Sr2Ga4Si2CO10 in P63 was studied in ML-r2SCAN+rVV10, where its estimated band gap equals 3.7 eV.
Al4ZnCo27Pd8 in P4/mmm was studied in ML-PBEsol + SOC, where its ρ(300 K) equals 12 uOhm cm.
Within ML-r2SCAN with hybrid band edges, the In0.5La0.5O1.29N0.14/4H-SiC insulator-semiconductor interface (remark: a learned potential made the glass; this method failed a lab check) is found to have a conduction band offset ΔEc (positive if lower in 4H-SiC) of -1.3 eV.
Within ML-HSE06, Se_Ca in Ca3MgSe4 in Cmmm (remark: further charges may be stable) is found to have an acceptor ionization energy (0/−1) of 1.8 eV.
Within ML-HSE06, Mg on Ga's site in Ag2GaAlTe4 in I-4 (remark: further charges may be stable) is found to have an acceptor ionization energy (0/−1) of 0.0 eV.
Within ML-r²SCAN, Ba3PtAg2 in C2/c is found to have a formation energy from the elements of -0.4 eV atom⁻¹.
Within ML-r²SCAN, the (0001) Cs9In5Si7O26 surface in R3 (from the bulk band edges) is found to have a VBM depth below vacuum of 4.6 eV.
Within ML-r2SCAN+rVV10, non-crystalline Ba–P–Te–Se (15 at.% Ba, 5 at.% P, 14 at.% Te and 66 at.% Se) (remark: a learned potential made the glass) is found to have a gravimetric density of 4.8 g/cc.